Task: estimate the ML-r2SCAN+rVV10 result for amorphous Sb22Ge25Si11Te42 (remark: a learned potential made the glass).
Answer: Young's modulus (Y) 27.9 GPa

Task: estimate the ML-r2SCAN meta-GGA result for Sr2OsO6 [P4_2/mnm] (at 300 K).
Answer: isotope-pure lattice thermal conductivity (LTC) 2.37 W/(m K)